Calculated results with some random noise added

{"compound": "m-HfO2", "system": "single Cu interstitial and Sn on the Hf sublattice on neighbouring sites", "method": "approximate HSE06", "+3/+2 transition level relative to the CBM (downward) [eV]": 5.47}
{"compound": "hexagonal BN", "system": "B on N's site next to N on B's site", "method": "approximate HSE06", "CBM-referenced depth of ε(+1/0) [eV]": 5.49}
{"compound": "baddeleyite (ZrO2)", "system": "1NN complex of the La-on-Zr substitution with substitutional N on the O site", "method": "approximate HSE06", "distance of the +3/+1 level below the conduction band [eV]": 3.45}
{"compound": "cubic Sc2O3", "space_group": "Ia-3", "system": "Al_Sc-V_Sc complex", "method": "approximate HSE06", "remark": "the host may rearrange around Al_Sc–v_Sc(+2); the host may rearrange around Al_Sc–v_Sc(+1)", "transition level below conduction band (+2/+1) [eV]": 5.66}
{"compound": "wurtzite GaN", "system": "Si on Ga's site next to a vacancy of Ga", "method": "approximate HSE06", "depth of the +1/0 level below the CBM [eV]": 1.79}
{"compound": "4H-SiC", "system": "first-neighbour pair formed by a single Be atom replacing Si and the P_Si substitutional defect", "method": "approximate HSE06", "ε(0/-1) measured down from the conduction band edge [eV]": 3.09}
{"compound": "rutile TiO2", "system": "Ti vacancy", "method": "approximate HSE06", "remark": "sensitive to the host's soft mode; the host may rearrange around v_Ti(0)", "distance of the 0/-4 level below the conduction band [eV]": 2.41}
{"compound": "α-Al2O3", "system": "single Ga atom replacing Al and the Ti-on-Al substitution side by side", "method": "approximate HSE06", "ε(0/-1) measured down from the conduction band edge [eV]": 1.46}